Estimated by a model fitted to DFT

[ML-r²SCAN+rVV10] TiSi2(001) (Fddd)/HfSiS(001) (P4/nmm) junction: work of separation = 0.9 J/m²
[ML-r²SCAN+rVV10] P-3m1 PdTe2(0001) on P63/mmc WSe2(0001) (remark: this method failed a lab check: work of separation): work of separation = 0.3 J/m²
[ML-r²SCAN+rVV10] Im-3m Mo(110) on Fm-3m VH2(111): work of separation = 4.3 J/m²
[ML-r²SCAN+rVV10] AcOCl(001) (P4/nmm)/SrZrO3(010) (Pnma) junction: work of separation = 0.7 J/m²
[ML-r²SCAN+rVV10] Ag(111) (Fm-3m)/Ca3SnO(100) (Pm-3m) junction (remark: this method failed a lab check: work of separation): work of separation = 1 J/m²
[ML-r²SCAN+rVV10] NbGa3(101) (I4/mmm)/Sb(0001) (R-3m) junction: work of separation = 1.1 J/m²
[ML-r²SCAN+rVV10] P63mc CdBr2(0001) on R-3m Al4C3(0001): work of separation = 0.3 J/m²
[ML-r²SCAN+rVV10] PtTe2(0001) (P-3m1)/Ba2OTe(001) (P4/nmm) junction (remark: this method failed a lab check: work of separation): work of separation = 0.4 J/m²
[ML-r²SCAN+rVV10] HoTe(100) (Fm-3m)/ZrGeO4(001) (I41/a) junction (remark: this method failed a lab check: work of separation): work of separation = 1.1 J/m²
[ML-r²SCAN+rVV10] NbB(001) (Cmcm)/SiO2(10-11) (P3221) junction (remark: this method failed a lab check: work of separation): work of separation = 2.6 J/m²
[ML-r²SCAN+rVV10] P63/mmc MoTe2(0001) on Imma Zn2SnO4(101) [spinel (111)]: work of separation = 0.6 J/m²
[ML-r²SCAN+rVV10] ZrW2(111) (Fd-3m)/MoP(0001) (P-6m2) junction: work of separation = 6.6 J/m²
[ML-r²SCAN+rVV10] Mg(10-10) (P63/mmc)/CaWO4(101) (I41/a) junction (remark: this method failed a lab check: work of separation): work of separation = 0.7 J/m²
[ML-r²SCAN+rVV10] LuRh2(111) (Fd-3m)/Ca(111) (Fm-3m) junction: work of separation = 2.8 J/m²
[ML-r²SCAN+rVV10] TaC(100) (Fm-3m)/Cu2ZnSiS4(110) (Pmn21) junction (remark: this method failed a lab check: work of separation): work of separation = 0.8 J/m²
[ML-r²SCAN+rVV10] Li(100) (Im-3m)/BiVO4(010) (C2/c) junction (remark: this method failed a lab check: work of separation): work of separation = 2.1 J/m²
[ML-r²SCAN+rVV10] Fm-3m Ni(111) on P-3m1 CaMg2As2(10-11) (remark: this method failed a lab check: work of separation): work of separation = 1.5 J/m²
[ML-r²SCAN+rVV10] Pt(100) (Fm-3m)/GaF3(01-12) (R-3c) junction (remark: this method failed a lab check: work of separation): work of separation = 0.5 J/m²
[ML-r²SCAN+rVV10] FeAl6(111) (Cmcm)/Cr2AlC(0001) (P63/mmc) junction: work of separation = 4.4 J/m²
[ML-r²SCAN+rVV10] Fm-3m Na2Se(111) on Cmc21 BaMgF4(010): work of separation = 0.5 J/m²
[ML-r²SCAN+rVV10] I4/mcm TlInSe2(100) on F-43m GaAs(111)B: work of separation = 0.5 J/m²
[ML-r²SCAN+rVV10] Re(0001) (P63/mmc)/K2PtCl6(100) (Fm-3m) junction (remark: this method failed a lab check: work of separation): work of separation = 0.5 J/m²
[ML-r²SCAN+rVV10] Ag(001) on top of valentinite-structured Sb2O3(100) (remark: this method failed a lab check: a work of adhesion's change between two substrates): work of separation = 0.5 J/m²
[ML-r²SCAN+rVV10] TlInS2(0001) (P63/mmc)/BiOCl(001) (P4/nmm) junction: work of separation = 0.2 J/m²